Machine-learning estimates, not calculations

When Cu2HgSiSe4 (010) on top of Li2Te (111) is calculated with estimated r²SCAN+rVV10, the separation work is 0.34 J/m2.
When Cr3C (011) on top of LuRh2 (100) is calculated with estimated r²SCAN+rVV10, the separation work is 4.27 J/m2.
We ran estimated r²SCAN+rVV10 on VTc (111) on top of ZrTe (10-10) and found that its separation work is 2.27 J/m2.
When P4/nmm ZrS(001) on P-3m1 MgI2(01-11) is calculated with estimated r²SCAN+rVV10 (remark: this method failed a lab check: work of separation), the separation work is 0.31 J/m2.
When MnPt (001) on top of Ta2Si (101) is calculated with estimated r²SCAN+rVV10, the separation work is 4.03 J/m2.
We ran estimated r²SCAN+rVV10 on Cd (0001) on top of LaOF (101) (remark: this method failed a lab check: work of separation) and found that its separation work is 0.47 J/m2.
When Zr2Si (001) on top of Li (110) is calculated with estimated r²SCAN+rVV10, the separation work is 1.95 J/m2.
We ran estimated r²SCAN+rVV10 on Nb2AlC (0001) on top of CaCl2 (100) (remark: this method failed a lab check: work of separation) and found that its separation work is 0.79 J/m2.
We ran estimated r²SCAN+rVV10 on Fd-3m ZrMo2(111) on P63/mmc Ta2GaC(0001) and found that its separation work is 6.23 J/m2.
When Rh(001) on Al-ended Ti3AlC2(0001) (312 MAX structure) is calculated with estimated r²SCAN+rVV10 (remark: this method has passed no lab check, and failed one on pairs that react), the ideal work of separation (W_sep) is 5.59 J/m2.
When YGe3 (010) on top of K (100) is calculated with estimated r²SCAN+rVV10, the separation work is 1.31 J/m2.
When P-6m2 ZrTe(10-11) on I4/mmm La2BiO2(103) is calculated with estimated r²SCAN+rVV10, the separation work is 1.63 J/m2.
We ran estimated r²SCAN+rVV10 on Fd-3m LaNi2(100) on P42/mnm IrO2(110) and found that its separation work is 3.73 J/m2.
When SnTe (110) on top of CoSb3 (110) is calculated with estimated r²SCAN+rVV10, the separation work is 1.11 J/m2.
When Pm-3m MgAg(110) on I41md TaAs(103) is calculated with estimated r²SCAN+rVV10, the separation work is 1.63 J/m2.
When Ra (100) on top of TaN (10-10) (P-6m2) is calculated with estimated r²SCAN+rVV10, the separation work is 1.37 J/m2.
We ran estimated r²SCAN+rVV10 on Aem2 Ta3S2(010) on P6/mmm YGa2(11-20) and found that its separation work is 1.09 J/m2.
We ran estimated r²SCAN+rVV10 on Ti8C5 (0001) on top of LuRh2 (111) and found that its separation work is 5.35 J/m2.
We ran estimated r²SCAN+rVV10 on Co2FeAl (110) on top of Hf5Al3N (10-10) and found that its separation work is 4.01 J/m2.
We ran estimated r²SCAN+rVV10 on Cr3C (010) on top of ZrW2 (110) and found that its separation work is 5.87 J/m2.
We ran estimated r²SCAN+rVV10 on Nb2Se (001) on top of WC (10-10) and found that its separation work is 1.94 J/m2.
We ran estimated r²SCAN+rVV10 on I-42d SiO2(001) on Aea2 Si2CN4(100) and found that its separation work is 1.05 J/m2.
When CaWO4 (112) on top of Sr3GaN3 (0001) is calculated with estimated r²SCAN+rVV10, the separation work is 0.85 J/m2.
When PtGe (001) on top of monoclinic Al2O3 (100) is calculated with estimated r²SCAN+rVV10 (remark: this method failed a lab check: work of separation), the separation work is 0.4 J/m2.
We ran estimated r²SCAN+rVV10 on the Sc-terminated aluminium diboride-type ScB2 (11−21)–Be (0001) interface (remark: this method has passed no lab check, and failed one on pairs that react) and found that its ideal work of separation (W_sep) is 1.9 J/m2.
When Fd-3m Ti2C(100) on Im-3m Cs(110) is calculated with estimated r²SCAN+rVV10, the separation work is 0.58 J/m2.
When I4/mmm Dy2O2Te(103) on P-3m1 CaMg2As2(0001) is calculated with estimated r²SCAN+rVV10, the separation work is 0.88 J/m2.
When V (110) on top of CaPtF6 (01-12) is calculated with estimated r²SCAN+rVV10 (remark: this method failed a lab check: work of separation), the separation work is 5.04 J/m2.
We ran estimated r²SCAN+rVV10 on Na(110) on CeO2(111) (fluorite structure) (remark: this method failed a lab check: a work of adhesion's change between two substrates) and found that its ideal work of separation (W_sep) is 1.24 J/m2.
We ran estimated r²SCAN+rVV10 on FeP2 (010) on top of Mg2Sn (111) and found that its separation work is 1.1 J/m2.
We ran estimated r²SCAN+rVV10 on Zr (0001) on top of Ir (110) and found that its separation work is 6.52 J/m2.
When FePt (001) on top of CuBSe2 (103) is calculated with estimated r²SCAN+rVV10 (remark: this method failed a lab check: work of separation), the separation work is 2.93 J/m2.